Surrogate-model predictions

* monoclinic zirconia, Ni hopping between interstitial positions, +1 charge state: surrogate HSE06 hybrid DFT migration barrier 2.5 eV
* 3C-silicon carbide (space group F-43m), Li–Co defect pair (Li_Si–Coᵢ): ML-estimated HSE06 hybrid DFT binding energy (positive if they attract) (Li_Si(-1) + Co_i(+2) → Li_Si–Co_i(+1)) 2.57 eV
* ordered Hf₀.₅Zr₀.₅O₂ (space group Pc), N–Cr defect pair (N_O–Crᵢ), ordered arrangement of the alloy atoms: ML-HSE06 hybrid DFT (remark: shallow levels aren't counted) transition level above valence band (+1/0) 3.39 eV
* wurtzite AlN (space group P63mc), Be on Al's site next to interstitial Co: ML-HSE06 hybrid DFT binding energy (positive if they attract) (Be_Al(0) + Co_i(+2) → Be_Al–Co_i(+2)) 1.88 eV
* polar orthorhombic hafnium oxide, Ag hopping between interstitial positions, +2 charge state: ML-HSE06 hybrid DFT migration barrier 1.76 eV
* TiO2 (space group I41/amd), Ge migration by the interstitial mechanism, anatase, charge 0: ML-predicted r2SCAN meta-GGA migration barrier 1 eV
* magnesium oxide (MgO), vacancy-mediated Te diffusion on the O sublattice, -2 charge state: ML-estimated r2SCAN meta-GGA migration barrier 5.05 eV
* alpha-quartz silica (space group P3₂21), Li–vacancy defect pair (Li_Si–Va_O): estimated HSE06 hybrid DFT binding energy (positive if they attract) (between neutral defects) 4.93 eV
* zinc-blende SiGe (space group F-43m), Mn on Ge's site next to interstitial H, an ordered alloy: estimated HSE06 hybrid DFT (remark: shallow levels aren't counted) transition level above valence band (+1/0) 0.23 eV
* A-lanthanum oxide, Ge–Na defect pair (Ge_La–Naᵢ): ML-estimated HSE06 hybrid DFT binding energy (positive if they attract) (Ge_La(-3) + Na_i(+1) → Ge_La–Na_i(-2)) 1 eV
* alpha-quartz germanium dioxide (space group P3₁21), Lu–Mg defect pair (Lu_Ge–Mg_Ge): ML-estimated HSE06 hybrid DFT (remark: shallow levels aren't counted) transition level below conduction band (-1/-2) 1.64 eV
* sinoite (disilicon dinitride oxide), Be–S defect pair (Be_Si–S_O): ML-predicted HSE06 hybrid DFT binding energy (positive if they attract) (Be_Si(+1) + S_O(+1) → Be_Si–S_O(+2)) 4.77 eV